Machine-learning estimates, not calculations

1. rhombohedral RbLuS<sub>2</sub>(0001)/monoclinic yttrium tantalate (010) interface: estimated r2SCAN+rVV10 work of separation (WoS) 0.3 J/m^2
2. MgCu2-type ScNi<sub>2</sub>(111)/orthorhombic CaAg(010) interface: estimated r2SCAN+rVV10 work of separation (WoS) 2.4 J/m^2
3. hexagonal dysprosium(0001)/cubic LaMg<sub>2</sub>(110) interface: estimated r2SCAN+rVV10 work of separation (WoS) 2 J/m^2
4. face-centered cubic aluminum(100)/ε-Ni<sub>3</sub>N(11-21) interface: estimated r2SCAN+rVV10 work of separation (WoS) 3.7 J/m^2
5. R-3m B(11-20) on P42/mnm TiO2(100): estimated r2SCAN+rVV10 work of separation (WoS) 1.5 J/m^2
6. monoclinic molybdenum dioxide (010)/tetragonal indium bismuthide (102) interface: estimated r2SCAN+rVV10 work of separation (WoS) 0.6 J/m^2
7. Mn5Si3-type Y<sub>5</sub>Si<sub>3</sub>(10-10)/CsCl-type TiTc(110) interface: estimated r2SCAN+rVV10 work of separation (WoS) 3.6 J/m^2
8. bct indium(110)/tetragonal tin dioxide (100) interface: estimated r2SCAN+rVV10 (remark: this method failed a lab check: work of separation) work of separation (WoS) 1 J/m^2
9. trigonal titanium diselenide (0001)/cubic cesium fluoride (100) interface: estimated r2SCAN+rVV10 (remark: this method failed a lab check: work of separation) work of separation (WoS) 0.2 J/m^2
10. tetragonal AlGaAs<sub>2</sub>(100) [zincblende (110)]/orthorhombic CaNb<sub>2</sub>O<sub>4</sub>(100) interface: estimated r2SCAN+rVV10 work of separation (WoS) 1 J/m^2
11. C49 zirconium disilicide (021)/orthorhombic iridium monosilicide (011) interface: estimated r2SCAN+rVV10 work of separation (WoS) 2.6 J/m^2
12. hexagonal palladium monotelluride (10-10)/2H delafossite silver aluminate (10-10) interface: estimated r2SCAN+rVV10 (remark: this method failed a lab check: work of separation) work of separation (WoS) 0.5 J/m^2
13. Pm-3m HfRu(100) on Im-3m Mo(111): estimated r2SCAN+rVV10 work of separation (WoS) 5.1 J/m^2
14. cubic Ta<sub>3</sub>Al<sub>2</sub>C(110)/CsCl-type YbPd(110) interface: estimated r2SCAN+rVV10 work of separation (WoS) 2.9 J/m^2
15. anti-K2NiF4-type Ca<sub>4</sub>P<sub>2</sub>O(110)/rhombohedral strontium nitride iodide (10-14) interface: estimated r2SCAN+rVV10 work of separation (WoS) 0.6 J/m^2
16. P6/mmm TaB2(10-11) on Fm-3m TaC(100): estimated r2SCAN+rVV10 work of separation (WoS) 2.3 J/m^2
17. body-centered cubic potassium(111)/hexagonal hafnium(10-11) interface: estimated r2SCAN+rVV10 work of separation (WoS) 0.9 J/m^2
18. hexagonal nickel antimonide (10-10)/orthorhombic copper germanium telluride (121) interface: estimated r2SCAN+rVV10 work of separation (WoS) 0.8 J/m^2
19. β-Co(100)/rhombohedral Ba<sub>2</sub>NF(10-14) interface: estimated r2SCAN+rVV10 (remark: this method failed a lab check: work of separation) work of separation (WoS) 1.8 J/m^2
20. rhombohedral SrSn<sub>2</sub>As<sub>2</sub>(0001)/monoclinic titanium monoxide (20-1) interface: estimated r2SCAN+rVV10 work of separation (WoS) 0.9 J/m^2
21. cubic cobalt monosilicide (110)/half-Heusler YNiSb(110) interface: estimated r2SCAN+rVV10 (remark: this method failed a lab check: work of separation) work of separation (WoS) 2.9 J/m^2
22. Pm-3m VRh3(100) on P42/nmc ZrO2(100): estimated r2SCAN+rVV10 (remark: this method failed a lab check: work of separation) work of separation (WoS) 2.2 J/m^2
23. tetragonal copper dialuminide (101)/cubic lanthanum(111) interface: estimated r2SCAN+rVV10 work of separation (WoS) 2.5 J/m^2
24. indium monoselenide (0001) (P6<sub>3</sub>/mmc)/cubic aluminum phosphide (111)B interface: estimated r2SCAN+rVV10 work of separation (WoS) 0.2 J/m^2